ML estimates (not simulated directly):

an YGa contact on diamond (110) was studied in ML-r²SCAN, where its interfacial energy per unit area (γ$_{int}$) equals 3.6 J/m2.

Cs4K2Cd5S8 (space group P1) was studied in ML-r²SCAN, where its ΔE$_f$ equals -1.1 eV per atom.

a P$_2$O$_5$/InAlAs$_2$ stack was studied in ML-r2SCAN with hybrid band edges (remark: a learned potential made the glass; this method failed a lab check), where its electron tunneling barrier equals 3.5 eV.

trigonal MgZnMo$_2$N$_4$ (space group P$\bar{3}$m1) was studied in ML-r²SCAN (remark: without LO-TO splitting), where its highest Γ-point phonon frequency equals 764 cm⁻¹.

Within ML-HSE06, trigonal BaZnAgHgF$_9$ (space group P312) is found to have a predicted energy gap of 2.5 eV.

Within ML-r2SCAN with HSE06 band edges, I$_\text{O}$ in rhombohedral Ba$_3$SrZn$_2$W$_2$O$_{12}$ (space group R3m) (in the growth regime where the defect forms most readily) (remark: further charges may be stable) is found to have a formation energy for E$_F$ in the middle of the band gap of 2.5 eV.

tetragonal Th$_3$Sc$_4$N$_8$ (space group I4/mmm) was studied in ML-r²SCAN, where its B$_0$ equals 176 GPa.

Within ML-HSE06, orthorhombic MnSbSe$_2$I (space group Pnma) is found to have a high-frequency dielectric constant ε$_∞$ of 9.

Within ML-r2SCAN+rVV10 with HSE06 band edges, Pm-3m CuAu3(100) on I-43m Li3NbO4(100) (remark: this method failed a lab check) is found to have a Φ$_{Bn}$ of 1.5 eV.

Within ML-r²SCAN, the (001) surface of Mg2ZnFeO3Se (space group P4/nmm) (from the bulk band edges) is found to have an IP of 4.3 eV.

monoclinic ThGe$_2$O$_6$ (space group C2/c) was studied in ML-r2SCANh, where its ΔE$_f$ equals -2.6 eV per atom.

triclinic Rh$_2$O(10$\bar{1}$) surface (space group P1) was studied in ML-RPBE, where its ΔE_C (RPBE) equals 1.7 eV.

Within ML-r²SCAN, RuBi on a HfO$_2$ substrate (remark: a learned potential made the glass; this method failed a lab check) is found to have an effective work function of 4.4 eV.

Ta$_2$C (0001) (P$\bar{3}$m1) on top of ZrAl$_3$ (001) (I4/mmm) was studied in ML-r2SCAN+rVV10 (remark: this method failed a lab check), where its interface separation energy equals 4.5 J/m2.

cubic Pb$_2$Mn$_2$O$_7$ (space group Fd$\bar{3}$m) was studied in ML-r²SCAN, where its bulk resistivity at room temperature equals 69 uOhm cm.

orthorhombic Sc$_2$MoN$_4$ (space group Cmcm) was studied in ML-r²SCAN, where its predicted energy gap equals 0.3 eV.

Within ML-r2SCAN+rVV10, ZnTe (100) (F$\bar{4}$3m) on top of SnO$_2$ (110) (P4$_2$/mnm) (remark: this method failed a lab check) is found to have an interface separation energy of 0.9 J/m2.

orthorhombic Ca$_4$Sc$_2$CoAs$_2$(100) surface (space group Pmmm) was studied in ML-r²SCAN, where its surface energy equals 0.7 J/m2.

Within ML-r2SCAN+rVV10, monoclinic TlHgInTe$_3$(010) surface (space group Cc) is found to have an IP of 5.1 eV.

P42/mnm TiO2(100) on R-3c ZnCO3(10-14) was studied in ML-r2SCAN+rVV10 with HSE06 band edges, where its valence band discontinuity ΔE$_v$ (positive if higher in TiO$_2$) equals 0.2 eV.

CaGdO2(OH) (space group P21/c) was studied in ML-HSE06, where its predicted energy gap equals 5.6 eV.

Within ML-r²SCAN, triclinic AlSc$_3$(BO$_3$)$_4$(11$\bar{2}$) surface (space group P$\bar{1}$) (from the bulk band edges) is found to have an IP of 7.6 eV.

Within ML-r2SCAN+rVV10, tetragonal C$_2$SF$_6$ (space group P4$_1$) is found to have a modulus of rigidity of 4.9 GPa.

monoclinic RbAg$_3$Sc$_4$S$_8$ (space group C2) was studied in ML-r²SCAN, where its B$_0$ equals 62 GPa.